ML-r2SCAN gives GaSb3O6 (P-1) an electron effective mass of 1.14 m_e. ML-HSE06 with spin–orbit coupling gives the SiGe (Ge fraction 0.21875)/GeSn (Sn fraction 0.125) heterojunction on Ge(110) (remark: this method failed a lab check) an electron barrier from the first layer into the second of 0.16 eV. ML-r2SCAN+rVV10 predicts that a dilute Nb dopant in Te (P6_3/mmc, no. 194) has a heat of solution from its element of -0.52 eV. ML-HSE06 gives a (110) slab of Na3Li3In2F12 (Ia-3d, no. 230) (from the bulk band edges) an ionization potential of 10.16 eV. ML-r2SCAN+rVV10 predicts that cubic CoSi2(111) covered by tetragonal Zr3GeO8(101), lattice match 2 (remark: this method failed a lab check) has a work of separation of 1.86 J/m². ML-r2SCAN gives the (110) surface of Nd2La2In (P4/mbm) a surface energy of 0.90 J/m2. ML-r2SCAN predicts that a dilute Rh dopant in body-centered tetragonal In has a heat of solution from its element of -0.12 eV. ML-r2SCAN+U predicts that PdMoF6 (P4/ncc, no. 130) has a hole mass of 3.3 m_e. ML-r2SCAN+rVV10 predicts that the (0001) surface of MnZrSe3 (P-31m) has a surface energy of 0.36 J/m2. ML-r2SCAN predicts that a (01-11) slab of CsNbO3 (P3_221, no. 154) (from the bulk band edges) has an ionization potential of 6.59 eV. ML-r2SCAN gives Al with P in solid solution (550 K) a free energy of segregation to grain boundaries of -0.59 eV. ML-r2SCAN+rVV10 predicts that C28H26N4LaO10 (P-1, no. 2) has an electron effective mass of 13.7 m_e. ML-r2SCAN+U predicts that a (100) slab of Cu3Al2Te2O12 (Pn-3, no. 201) has an ionization potential of 6.54 eV. ML-r2SCAN+rVV10 gives Cd7PtIn32Se24 (P1, no. 1) a formation energy of -0.46 eV/atom. ML-r2SCAN+rVV10 gives a (111) slab of KIr4Al3Ta (P4/nmm, no. 129) a surface energy of 1.43 J/m2. ML-r2SCAN gives amorphous SiO2/HfO2 with an oxide layer of 50% La and 50% Tm, at 10.9×10¹⁴ cations/cm² (remark: a learned potential made the glass; this method failed a lab check; the HfO2 is largely crystalline) a threshold shift of -0.456 V.